| Compound | Space group | Theory | Maximum thickness-mode electromechanical coupling coefficient k_t² [%] |
|---|---|---|---|
| magnesium selenide | Pm | ML-r²SCAN+rVV10 and r²SCAN | 3.6 |
| AgZn2SbTe4 | I-42m | ML-r²SCAN+rVV10 and r²SCAN | 0.1 |
| Sc2TeO6 | Pmm2 | ML-r²SCAN | 0.3 |
| CaZnOTe | P63mc | ML-r²SCAN | 2.8 |
| KH2SbO4 | Pna21 | ML-r²SCAN | 1.6 |
| Na2BeSiTe4 | I-4 | ML-r²SCAN+rVV10 and r²SCAN | 3.8 |
| BaZn2V2O8 | I41cd | ML-r²SCAN+U and HSE06 | 2.6 |
| BeSc2SnO6 | R3 | ML-r²SCAN | 1.5 |
| BaBi3Ga3TiO12 | Pna21 | ML-r²SCAN+U and HSE06 | 9.8 |
| BaGeS2 | Pm | ML-r²SCAN | 1.2 |
| BeMn2PO4 | C2 | ML-r²SCAN+U and HSE06 | 2.3 |
| CaTiSiO4(OH) | P212121 | ML-r²SCAN+U and HSE06 | 0.0 |
| WVSbO6 | P42nm | ML-r²SCAN+U and HSE06 | 0.6 |
| ZnAlON | Pmc21 | ML-r²SCAN | 5.1 |
| lithium thioindate | I-42d | ML-r²SCAN+rVV10 and r²SCAN | 1.5 |
| Rb2Sr2(CO3)3 | I213 | ML-r²SCAN | 0.1 |
| AgBi5Se8 | F-43m | ML-r²SCAN+rVV10 and r²SCAN | 0.0 |
| Au2GaAlSe2S2 | C2 | ML-r²SCAN | 1.0 |
| AgB3O5 | Pna21 | ML-r²SCAN | 0.8 |
| SnSr2O9 | Cmc21 | ML-r²SCAN+U+rVV10 and HSE06 | 3.7 |
| CaBeS2 | I-42d | ML-r²SCAN | 5.2 |
| Al2TeO6 | P321 | ML-r²SCAN | 0.0 |
| Y3GaO6 | R3m | ML-r²SCAN | 0.5 |
| C4H7TlO6 | Cc | ML-r²SCAN+rVV10 and r²SCAN | 4.7 |
| RbAu(BrO3)4 | C2 | ML-r²SCAN | 5.4 |
| Ag4TiTe4 | I-42m | ML-r²SCAN+rVV10 and r²SCAN | 0.9 |
| BeCdS2 | Cm | ML-r²SCAN | 0.5 |
| Cs2MnV2O7 | P-421m | ML-r²SCAN+U and HSE06 | 0.0 |
| CuHgAlS3 | Cm | ML-r²SCAN | 1.5 |
| AgAlSiTe4 | I-4 | ML-r²SCAN+rVV10 and r²SCAN | 0.2 |
| CdSiTeHO5 | P212121 | ML-r²SCAN+U and HSE06 | 0.3 |
| MgZnSeS | P3m1 | ML-r²SCAN+rVV10 and r²SCAN | 2.4 |